Values estimated by a neural network for possibly hypothetical materials

scandium hafnium oxide Sc2HfO5 [Cmc21]
functional: ML-r2SCAN
abs(dh): 0.5 pC/N

Hf3H10N9AgO5 [Pc]
functional: ML-r2SCAN+rVV10
C44: 20 GPa

BaAgScSe3 [Cmcm]
functional: ML-r2SCAN+SOC
conduction band spin-splitting energy: 0 meV

SiMgLaAlON glass (15.8 at.% Si, 10.9 at.% Mg, 10.5 at.% La, 6.6 at.% Al, 32.6 at.% O and 23.6 at.% N)
functional: ML-r2SCAN+rVV10
remark: a learned potential made the glass
mean bond length: 2.09 Å